Estimates only: a machine-learned model predicted what each named method would give, and no value below is a calculation or measurement. Some random noise has been added.

Checked the surrogate hybrid DFT (HSE06) pairing energy for neutral defects (positive if bound) for Br on O's site next to interstitial Co in rhombohedral LaAlO3 (R-3c) and got 0.01 eV.
Checked the surrogate DFT (r2SCAN) bulk-to-interface transfer energy (dopant energy at the best interface site minus that in the semiconductor) for tin on a host lattice site located at the Si (100)/Eu boundary (remark: an idealized interface) and got -2.3 eV.
The predicted pairing energy for neutral defects (isolated defects minus complex) for the (S(Si) + La(Si)) complex in zinc-blende Si0.5Ge0.5 (ordered mixed crystal), using surrogate hybrid DFT (HSE06), is about 1.3 eV.
Our surrogate r²SCAN+rVV10 estimate of the relaxed separation work (lower of the values for leaving the impurity on the film or on the substrate) for Cr (110) on VSi-ended V3Si (001) with sulfur at a coverage of 0.42 ML where the two meet (remark: this method has passed no lab check, and failed one on pairs that react) is about 3.35 J/m2.
What does surrogate DFT (r2SCAN) give for the interface segregation energy of a single chlorine interstitial located at the Si (110)/TiCu2Al boundary (remark: an idealized interface)? -2.2 eV.
Turning to Ti on Hf's site next to interstitial Mn in HfO2 (Pca21), the surrogate hybrid DFT (HSE06) binding energy of the complex (isolated defects minus complex) for neutral defects amounts to 2.0 eV.
This section concerns NiAl (110) bonded to V2C (111) with hydrogen at a coverage of 1/4 ML in between (remark: not checked against measurements), whose relaxed separation work in surrogate DFT (r2SCAN) is about 2.0 J/m2.
Applied to La on Si's site next to interstitial W in zinc-blende SiGe (F-43m, an ordered alloy), surrogate hybrid DFT (HSE06) gives the pairing energy for neutral defects (energy released on pairing) as 2.18 eV.
